Machine-learning estimates, not calculations

formula, method, remark, work of separation [J/m²]
Fm-3m Fe3Si(111) on P-6m2 WC(10-10), estimated r²SCAN+rVV10, -, 4.77
LaRh2(110) with a HfMo2(110) overlayer, estimated r²SCAN+rVV10, -, 5.1
RuAl(110) on SrSnO3(001) (orthorhombic perovskite structure), estimated r²SCAN+rVV10, this method failed a lab check: a work of adhesion's change between two substrates, 2.36
Mo2N(101) with a TiW(110) [bcc (110)] overlayer, estimated r²SCAN+rVV10, -, 4.9
HfC(100) with a ZrB12(100) overlayer, estimated r²SCAN+rVV10, -, 3.25
Mo3Al2C(110) with a Ca(110) overlayer, estimated r²SCAN+rVV10, -, 2.52
CaPdF6(11-20) with a ScPt3(111) overlayer, estimated r²SCAN+rVV10, this method failed a lab check: work of separation, 2.63
K3AuO(110) with a Pd7Se2(10-1) overlayer, estimated r²SCAN+rVV10, this method failed a lab check: work of separation, 0.96
CoCr2O4(100) with a Ti3AlN(110) overlayer, estimated r²SCAN+rVV10, this method failed a lab check: work of separation, 4.22
VH2(111) with a MgCu2(100) overlayer, estimated r²SCAN+rVV10, -, 2.08
I4/mcm Ir3Si(110) on Cmcm ZrSi(001), estimated r²SCAN+rVV10, -, 5.21
FeNi(101) with a NiSi2(111) overlayer, estimated r²SCAN+rVV10, -, 3.51
TiRe(100) with a Bi4Se3(0001) overlayer, estimated r²SCAN+rVV10, -, 2.73
Y(0001) on WO2(100) (tugarinovite structure), estimated r²SCAN+rVV10, "this method has passed no lab check, and failed one on pairs that react", 2.82
CaMg2N2(10-11) with a LuPd(100) overlayer, estimated r²SCAN+rVV10, this method failed a lab check: work of separation, 1.71
LaRh2(111) with a TiAl3(101) overlayer, estimated r²SCAN+rVV10, -, 3.33
P63/mmc La(0001) on Pm-3m LaB6(111), estimated r²SCAN+rVV10, -, 2.11
YPtSb(110) with a Ni3Se2(01-12) overlayer, estimated r²SCAN+rVV10, this method failed a lab check: work of separation, 1.25
GaAs(100) with a ZnAl2O4(100) overlayer, estimated r²SCAN+rVV10, -, 2.21
Sc(0001) on Nb-ended Nb2AlC(0001) (211 MAX structure), estimated r²SCAN+rVV10, "this method has passed no lab check, and failed one on pairs that react", 4.01
AuSn(10-11) with a TaAs2(10-1) overlayer, estimated r²SCAN+rVV10, -, 1.22
Pmn21 WTe2(001) on Fddd Sc2S3(001), estimated r²SCAN+rVV10, this method failed a lab check: work of separation, 0.37
tetragonal HfO2(100) with a ThNi2(0001) overlayer, estimated r²SCAN+rVV10, this method failed a lab check: work of separation, 1.85
Hf2Si(101) with a Ta3AlC2(0001) overlayer, estimated r²SCAN+rVV10, -, 4.46
C2/m NbAs2(20-1) on C2/m Ga2O3(100), estimated r²SCAN+rVV10, this method failed a lab check: work of separation, 0.41
Mo(100) with a TiRu(110) overlayer, estimated r²SCAN+rVV10, -, 4.87
Cd(0001) on HfO2(111) (baddeleyite structure), estimated r²SCAN+rVV10, this method failed a lab check: a work of adhesion's change between two substrates, 0.48
SnSe(100) [Pnma] with a SnTe(110) overlayer, estimated r²SCAN+rVV10, -, 0.41
CuGaS2(110) with a PdSb2(110) overlayer, estimated r²SCAN+rVV10, this method failed a lab check: work of separation, 1.01
ScB2(11-20) with a LaNi2(100) overlayer, estimated r²SCAN+rVV10, -, 3.49
CuAl2(101) with a CoGa(110) overlayer, estimated r²SCAN+rVV10, -, 3.1
tetragonal PbTiO3(100) with a Tc(0001) overlayer, estimated r²SCAN+rVV10, this method failed a lab check: work of separation, 2